Surrogate-model predictions

With ML-predicted r²SCAN+rVV10, we obtain for I41md NbAs(001) on Fm-3m LiH(100) (remark: this method failed a lab check: work of separation) a work of separation W_sep of 1.23 J m-2.

With ML-predicted r²SCAN+rVV10, we obtain for monoclinic Pt₃Si(111̄) grown on AuCu3-type TmIn₃(100) a work of separation W_sep of 3.12 J m-2.